Surrogate-model predictions

Ru(0001) on MoC(10−11) (tungsten carbide structure) by estimated r2SCAN+rVV10 (remark: this method has passed no lab check, and failed one on pairs that react) → reversible work per unit area to separate the interface into two free surfaces 4.66 J/m^2
hcp Lu(10-10) grown on rhombohedral Sr2NI(0001) by estimated r2SCAN+rVV10 (remark: this method failed a lab check: work of separation) → work per unit area to separate the interface into two free surfaces 0.6 J/m^2
trigonal TiTe2(0001) grown on tetragonal HfH2(112) by estimated r2SCAN+rVV10 → work per unit area to separate the interface into two free surfaces 1.4 J/m^2
Fm-3m Al(110) on Pa-3 SrN2O6(110) by estimated r2SCAN+rVV10 (remark: this method failed a lab check: work of separation) → work per unit area to separate the interface into two free surfaces 1.82 J/m^2
Fm-3m CeO2(111) on Fd-3m Si(100) by estimated r2SCAN+rVV10 → work per unit area to separate the interface into two free surfaces 1.82 J/m^2
CsCl-type PrCd(111) grown on hexagonal Ta2AlC(0001) by estimated r2SCAN+rVV10 → work per unit area to separate the interface into two free surfaces 3.06 J/m^2
ilmenite-type CaSnO3(01-12) grown on trigonal Hf2N2S(0001) by estimated r2SCAN+rVV10 → work per unit area to separate the interface into two free surfaces 1.69 J/m^2
B2 HoMg(100) grown on orthorhombic Ba2ZnSb2(011) by estimated r2SCAN+rVV10 (remark: this method failed a lab check: work of separation) → work per unit area to separate the interface into two free surfaces 1.5 J/m^2
cubic LaMg(110) grown on orthorhombic Ca3VN3(001) by estimated r2SCAN+rVV10 (remark: this method failed a lab check: work of separation) → work per unit area to separate the interface into two free surfaces 1.57 J/m^2
bcc Nb(110) grown on cubic RbCaF3(100) by estimated r2SCAN+rVV10 (remark: this method failed a lab check: work of separation) → work per unit area to separate the interface into two free surfaces 0.7 J/m^2
cubic ScNiSb(110) grown on rhombohedral NiCl2(0001) by estimated r2SCAN+rVV10 → work per unit area to separate the interface into two free surfaces 0.37 J/m^2
cubic PbS(111) grown on cubic LiI(111) by estimated r2SCAN+rVV10 → work per unit area to separate the interface into two free surfaces 0.76 J/m^2
Ba(110)/zabuyelite-type Li2CO3(001) interface by estimated r2SCAN+rVV10 (remark: this method failed a lab check: a work of adhesion's change between two substrates) → reversible work per unit area to separate the interface into two free surfaces 0.57 J/m^2
hexagonal Cd(0001) grown on orthorhombic BiTi8O7(010) by estimated r2SCAN+rVV10 → work per unit area to separate the interface into two free surfaces 1 J/m^2
bcc K(100) grown on trigonal CaCd2As2(0001) by estimated r2SCAN+rVV10 (remark: this method failed a lab check: work of separation) → work per unit area to separate the interface into two free surfaces 0.65 J/m^2
P4/nmm LaOF(100) on I-42d ZnSnAs2(110) by estimated r2SCAN+rVV10 → work per unit area to separate the interface into two free surfaces 1.19 J/m^2
cubic ThN(100) grown on cubic NaF(100) by estimated r2SCAN+rVV10 (remark: this method failed a lab check: work of separation) → work per unit area to separate the interface into two free surfaces 0.52 J/m^2
AlB2-type YbSi2(10-11) grown on hexagonal MoTe2(0001) by estimated r2SCAN+rVV10 (remark: this method failed a lab check: work of separation) → work per unit area to separate the interface into two free surfaces 0.51 J/m^2
Fm-3m LaP(100) on Pnma Sb2Se3(100) by estimated r2SCAN+rVV10 → work per unit area to separate the interface into two free surfaces 0.44 J/m^2
Fd-3m LaRu2(110) on F-43m AlAs(110) by estimated r2SCAN+rVV10 (remark: this method failed a lab check: work of separation) → work per unit area to separate the interface into two free surfaces 2.19 J/m^2
cubic CoAl(110) grown on rhombohedral TlBiS2(0001) by estimated r2SCAN+rVV10 (remark: this method failed a lab check: work of separation) → work per unit area to separate the interface into two free surfaces 0.78 J/m^2
Fd-3m ZnAl2O4(110) on Pna21 BiInO3(100) by estimated r2SCAN+rVV10 → work per unit area to separate the interface into two free surfaces 2.79 J/m^2
cubic Ge(111) grown on cubic AlP(111)A by estimated r2SCAN+rVV10 → work per unit area to separate the interface into two free surfaces 1.58 J/m^2
fcc Cu(110) grown on fcc Ac(111) by estimated r2SCAN+rVV10 → work per unit area to separate the interface into two free surfaces 2.79 J/m^2